Estimated by a model fitted to DFT

We ran ML-estimated HSE06 on Bi on the C sublattice next to a vacancy left by a missing Si atom in 4H-SiC (remark: shallow levels aren't counted) and found that its 0/-1 level, VBM-referenced is 1.76 eV.
When substitutional zinc on the aluminum sublattice next to a H_i interstitial in θ-Al2O3 is calculated with surrogate HSE06, the E_B (neutral) is 5.42 eV.
When the 1NN complex of a single Al atom replacing Zn with As on the Te sublattice in sphalerite ZnTe is calculated with ML-estimated HSE06, the pair binding energy for a Fermi level at the valence band's top is 0.55 eV.
We ran surrogate HSE06 on a nearest-neighbor pair of Re replacing a Sn atom and P in place of one O atom in litharge-type SnO and found that its E_B (neutral) is 1.33 eV.
When the -4 state of the Mn_Sn–V_Sn complex in SnO2 in P42/mnm (rutile) is calculated with ML-predicted HSE06, the migration energy is 2.4 eV.
When Sb on C's site next to interstitial C in C in Fd-3m is calculated with estimated HSE06 (remark: shallow levels aren't counted), the thermodynamic +1/0 level above the valence band is 2.05 eV.
When interstitial W in charge state +1 in Ga2O3 (β-phase) is calculated with surrogate HSE06, the kinetic barrier to long-range diffusion is 0.96 eV.
When As in place of one B atom next to Ga at a N site in zinc-blende BN is calculated with ML-HSE06, the stabilization energy of the pair in As_B(+1) + Ga_N(-1) → As_B–Ga_N(0) is 4.06 eV.
When one K atom in an interstitial position paired with one Mn atom in place of a host Ga atom at nearest-neighbour distance in zinc-blende GaAs in F-43m is calculated with ML-predicted HSE06 (remark: shallow levels aren't counted), the transition level above valence band (+1/0) is 0.12 eV.
When one Mn atom in an interstitial position and an extra In atom between lattice sites on neighbouring sites in In0.5Ga0.5As, with In and Ga in alternate (001) planes (the real alloy is mostly random) is calculated with surrogate HSE06, the E_B (neutral) is 0.51 eV.
When Cl occupying one O site as a nearest neighbour of one Si atom in place of a host O atom in rhombohedral LaAlO3 is calculated with estimated HSE06, the stabilization energy of the pair in Cl_O(+1) + Si_O(+6) → Cl_O–Si_O(+7) is -0.45 eV.
When B replacing a Hf atom next to a S_O substitution in HfO2 in Pca21 is calculated with ML-estimated HSE06, the binding energy of the pair in charge state -1 is 1.95 eV.